Estimated by a model fitted to DFT

Compound; Symmetry; System; Method; Result
beta-Si3N4; P63/m; Sr_Si-Ge_Si; ML-estimated HSE06; binding energy (positive if they attract) (Fermi level at mid-gap) -0.02 eV
wurtzite ZnO; P63mc; F_i-Cu_Zn; surrogate HSE06; binding energy (positive if they attract) (Fermi level at the conduction band's bottom) 0.2 eV
tetragonal SrTiO3; I4/mcm; Ba on Ti's site next to a vacancy of O; ML-estimated HSE06; binding energy (positive if they attract) (Ba_Ti(0) + v_O(+2) → Ba_Ti–v_O(+2)) 0.63 eV
α-quartz GeO2; -; N_i-Te_O; surrogate HSE06; binding energy (positive if they attract) (Te_O(0) + N_i(0) → Te_O–N_i(0)) 0.88 eV
m-HfO2; -; N_i-P_O; estimated HSE06; binding energy (positive if they attract) (P_O(-1) + N_i(-1) → P_O–N_i(-2)) 0.26 eV
m-ZrO2; -; N_i-Mg_Zr; ML-predicted HSE06; binding energy (positive if they attract) (Fermi level at the conduction band's bottom) -0.62 eV
α-Al2O3; R-3c; Fe on Al's site next to Mg on Al's site; surrogate HSE06; binding energy (positive if they attract) (between neutral defects) 1.1 eV
bixbyite In2O3; -; O_i-Na_i; ML-HSE06; binding energy (positive if they attract) (between neutral defects) 0.4 eV
sphalerite-type CdTe; -; Fe_i-As_Te; surrogate HSE06; binding energy (positive if they attract) (As_Te(-1) + Fe_i(+1) → As_Te–Fe_i(0)) 0.6 eV
4H-SiC; P63mc; In on C's site next to vanadium (V, which isn't a vacancy) on Si's site; ML-estimated HSE06; binding energy (positive if they attract) (In_C(-1) + vanadium_Si(-1) → In_C–vanadium_Si(-2)) 0 eV
ordered Hf0.5Zr0.5O2; Pc; La_Hf-In_Hf, ordered alloy structure; ML-estimated HSE06; binding energy (positive if they attract) (Fermi level at the host's own trapped hole's level) 0.77 eV
h-BN; -; F_i-v_N; ML-estimated HSE06; binding energy (positive if they attract) (Fermi level at the conduction band's bottom) 0.74 eV
diamond cubic Si; -; Cr_i-Te_Si; ML-estimated HSE06; binding energy (positive if they attract) (Te_Si(0) + Cr_i(0) → Te_Si–Cr_i(0)) 0.75 eV
IGZO (InGaZnO4); P2/m, No. 10; defect pair of B on the Zn site and F on the O site, ordered alloy; surrogate HSE06; binding energy (positive if they attract) (B_Zn(+1) + F_O(+1) → B_Zn–F_O(+2)) 0.02 eV
beta-Ga2O3; C2/m; P_Ga-Ge_Ga; surrogate HSE06; binding energy (positive if they attract) (Fermi level at the conduction band's bottom) 0.19 eV
anatase TiO2; I41/amd; Lu on Ti's site next to interstitial Cr; ML-estimated HSE06; binding energy (positive if they attract) (Fermi level at mid-gap) 0.4 eV
rutile SnO2; P42/mnm; Al on Sn's site next to interstitial Co; estimated HSE06; binding energy (positive if they attract) (between neutral defects) 2.93 eV
Si2N2O; Cmc21; C on Si's site next to Y on Si's site; surrogate HSE06; binding energy (positive if they attract) (between neutral defects) 1.27 eV
diamond-cubic Ge; Fd-3m; B on Ge's site next to Mn on Ge's site; estimated HSE06; binding energy (positive if they attract) (B_Ge(-1) + Mn_Ge(+1) → B_Ge–Mn_Ge(0)) 0.33 eV
w-AlN; -; v_N-Sn_Al; estimated HSE06; binding energy (positive if they attract) (Sn_Al(-1) + v_N(-1) → Sn_Al–v_N(-2)) 2.97 eV